A zinc-on-carbon antisite defect in C10H8N2O4Zn (P-1) (in the growth regime where the defect forms most readily) was studied in ML-r2SCAN with HSE06 band edges (remark: further charges may be stable), where its defect formation enthalpy with the Fermi energy at midgap equals 2.8 eV.
Within ML-r2SCAN+rVV10 with HSE06 band edges, a phosphorus-on-tellurium substitution in Sc2Al9Ag3Sb6Te16 (P-4m2) (in the growth regime where the defect forms most readily) (remark: further charges may be stable) is found to have a defect formation enthalpy with the Fermi energy at midgap of 0.4 eV.
Se vacancy in AgZnGaSe3 (Cm) (in the growth that favours it most) was studied in ML-r2SCAN with HSE06 band edges (remark: further charges may be stable), where its defect formation enthalpy with the Fermi energy at midgap equals 1.7 eV.
Zr on Sc's site in CaSc2Se4 (Pnma) (in the growth that favours it most) was studied in ML-r2SCAN with HSE06 band edges (remark: further charges may be stable), where its defect formation enthalpy with the Fermi energy at midgap equals -0.3 eV.